B6MnO12Sr2 (No. 148) was studied in ML-r²SCAN+U, where its vibrational zero-point energy equals 108 meV/atom.

Within ML-r2SCAN, F3HI4Sn4 (No. 1) is found to have a vibrational zero-point energy of 36 meV/atom.